Estimated by a model fitted to DFT

Compound	Method	Remark	Work of interfacial separation [J/m²]
Pm-3m MgPd(110) on Pm-3m MgAg(100)	ML-predicted r2SCAN+rVV10	-	2.04
R-3 CaSnO3(10-14) on F-43m AlAs(110)	ML-predicted r2SCAN+rVV10	-	1.84
B32 LiGa(110) on top of rhombohedral NdAlO3(11-20)	ML-predicted r2SCAN+rVV10	this method failed a lab check: work of separation	1.11
orthorhombic ScSi(010) on top of hexagonal AlN(11-20)	ML-predicted r2SCAN+rVV10	this method failed a lab check: work of separation	1.59
tetragonal TiAl3(112) on top of hexagonal Hf(0001)	ML-predicted r2SCAN+rVV10	-	3.66
cubic Nb3Sn(111) on top of trigonal IrGe4(10-10)	ML-predicted r2SCAN+rVV10	-	3.38
L12 Ni3Si(100) on top of monoclinic NbSb2(001)	ML-predicted r2SCAN+rVV10	-	3.98
hexagonal LiPd(10-11) on top of B2 YbIn(110)	ML-predicted r2SCAN+rVV10	-	2.11
tetragonal NbRu(111) on top of tetragonal Pt2Si(112)	ML-predicted r2SCAN+rVV10	-	4.12
pyrite CoS2(100) on top of tetragonal TiAl3(001)	ML-predicted r2SCAN+rVV10	-	2.73
P63/mmc Ti(0001) on Pnma GeSe(001)	ML-predicted r2SCAN+rVV10	this method failed a lab check: work of separation	3.12
Pnma Pd3B(010) on Im-3m V(110)	ML-predicted r2SCAN+rVV10	-	4.39
ilmenite-type CaSnO3(10-14) on top of rhombohedral RbIO3(11-20)	ML-predicted r2SCAN+rVV10	-	0.88
P63/mmc Ru(10-10) on Cmcm Pd3Te2(010)	ML-predicted r2SCAN+rVV10	-	3.25
cubic SrHg(100) on top of cubic RuSi(110)	ML-predicted r2SCAN+rVV10	this method failed a lab check: work of separation	2.34
P63/mcm Hf5Al3N(10-10) on Immm Ti3B4(001)	ML-predicted r2SCAN+rVV10	-	3.12
high-temperature BaSiO3(001) on top of tetragonal Bi2O2Te(112)	ML-predicted r2SCAN+rVV10	-	0.71
hexagonal YB2(10-11) on top of orthorhombic WTe2(001)	ML-predicted r2SCAN+rVV10	-	1.03
cubic LaMg(100) on top of tetragonal MgSiAs2(101)	ML-predicted r2SCAN+rVV10	this method failed a lab check: work of separation	2.35
tetragonal YB4(100) on top of monoclinic TaSe3(10-1)	ML-predicted r2SCAN+rVV10	-	1.31
rhombohedral RbSmS2(0001) on top of cubic ZrO2(111)	ML-predicted r2SCAN+rVV10	-	0.18
rhombohedral NaN3(01-12) on top of tetragonal Cu2WS4(001)	ML-predicted r2SCAN+rVV10	-	0.24
cubic ThO2(111) on top of rhombohedral YOF(0001)	ML-predicted r2SCAN+rVV10	-	1.37
Fm-3m Au(110) on Pm-3m Ti3AlC(110)	ML-predicted r2SCAN+rVV10	-	5.08